SnCl2 (tin(II) chloride) (space group Pnma, #62) | ML-r2SCAN+rVV10 | vibrational Helmholtz free energy at 600 K -219 meV atom⁻¹
Sr2MnGe2O7 (space group P-421m) | ML-r2SCAN+U | vibrational Helmholtz free energy at 600 K -74 meV atom⁻¹
rubidium zinc fluoride (Rb3ZnF5) (space group I4/mcm, #140) | ML-r²SCAN | vibrational Helmholtz free energy at 600 K -174 meV atom⁻¹
Ag2Nb3TeS6 (space group Amm2, #38) | ML-r2SCAN+rVV10 | vibrational Helmholtz free energy at 600 K -133 meV atom⁻¹
Ti3RuC4 (space group Pm-3m) | ML-r²SCAN | vibrational Helmholtz free energy at 600 K -11 meV atom⁻¹
ZnGa6P4O17 (space group P2_1/c, #14) | ML-r²SCAN | vibrational Helmholtz free energy at 600 K -30 meV atom⁻¹
La2Dy4Se6O3 (space group P3, #143) | ML-r2SCAN+rVV10 | vibrational Helmholtz free energy at 600 K -160 meV atom⁻¹
potassium platinum sulfide (K2Pt3S4) (space group Fddd, #70) | ML-r²SCAN | vibrational Helmholtz free energy at 600 K -167 meV atom⁻¹
ordered Ta0.5Nb0.5Se2 (space group P-6m2, #187) | ML-r²SCAN | vibrational Helmholtz free energy at 600 K -156 meV atom⁻¹
zinc bismuth oxide (ZnBi2O4) (space group I4_1/amd, #141) | ML-r²SCAN | vibrational Helmholtz free energy at 600 K -106 meV atom⁻¹
SrOs2O8 (space group Pm) | ML-r²SCAN | vibrational Helmholtz free energy at 600 K -86 meV atom⁻¹
ordered ZrSe1.5S1.5 (space group Pm, #6) | ML-r2SCAN+rVV10 | vibrational Helmholtz free energy at 600 K -135 meV atom⁻¹